About these data: all values are estimated by a machine-learned model of the named method and are neither calculated nor measured. Some random noise has been added.

This section concerns the ErBi/Si(110) interface with a single Cu interstitial (remark: an idealized interface), whose segregation energy (energy change on moving the dopant from inside the semiconductor to its most stable interface site) in ML-r2SCAN is -1.8 eV.
The ML-r2SCAN prediction for the interface segregation energy (lowest-energy interface site minus semiconductor bulk site) of ScRh on Si(001) with a single Ru interstitial at the interface (remark: an idealized interface) is about -1.9 eV.
If you need the segregation energy per dopant atom for S at an interstitial site at the plane of contact between ErBi (relaxed from COD 1539423) and Si(111) (remark: an idealized interface), ML-r2SCAN gives about -3.5 eV.
At the ML-r2SCAN level, the interface segregation energy (lowest-energy interface site minus semiconductor bulk site) for one Nb atom in an interstitial position at the plane of contact between Mo3Si and Si(110) (remark: an idealized interface) is -2.37 eV.
For the Ti2Pd/Ge(110) heterointerface hosting the Mn interstitial (remark: an idealized interface), the interface segregation energy at the ML-r2SCAN level of theory is -3.3 eV.
In ML-r2SCAN, the segregation energy (negative when the best interface site is more stable than a site inside the semiconductor) associated with an interface between Mo (bcc) and SiGe(110) containing the Na_i defect (remark: an idealized interface) is -1.3 eV.
We consider the Bi-on-Si substitution in the interfacial region of RhSi/Si(001) (remark: an idealized interface), for which the ML-r2SCAN interfacial dopant segregation energy is -1.0 eV.
The short answer is that the ML-r2SCAN segregation energy for interstitial Ru located at the Ge(001)/Ti5Ge3 boundary (remark: an idealized interface) is -3.2 eV.
We report the ML-r2SCAN segregation energy (negative when the best interface site is more stable than a site inside the semiconductor) for an interface between amorphous Ho2Si2O7 and Si(001) containing an extra Nb atom between lattice sites (remark: an idealized interface; a learned potential made the glass) as about -2.92 eV.
According to ML-r2SCAN, the interface segregation energy (lowest-energy interface site minus semiconductor bulk site) for the Be_Si substitutional defect at the plane of contact between amorphous Al2Ti2O7 and Si(001) (remark: an idealized interface; a learned potential made the glass) equals -0.14 eV.
Our ML-r2SCAN estimate of the energy of segregation (dopant at the optimal interface site minus dopant in the semiconductor) for a single O interstitial sitting between the Ru film and the Ge(001) surface (remark: an idealized interface) is -1.2 eV.
For GdSi on Ge(110) with a substitutional Zn atom at the interface (remark: an idealized interface), ML-r2SCAN gives the segregation energy (negative when the best interface site is more stable than a site inside the semiconductor) as about -1.3 eV.
Modelling substitutional Sb on the Si site at the plane of contact between amorphous CaO and Si(001) (remark: an idealized interface; a learned potential made the glass) with ML-r2SCAN, one finds that the best-site segregation energy is -0.6 eV.
The ML-r2SCAN data give the dopant segregation energy for one Zn atom in place of a host Ge atom in the interfacial region of Sc5Si3/Ge(001) (remark: an idealized interface) as about -1.10 eV.
The short answer is that the ML-r2SCAN interfacial segregation energy (energy at the preferred interface site, taking the semiconductor interior as zero) for the Ga/Si(110) interface with interstitial N (remark: an idealized interface) is -1.3 eV.
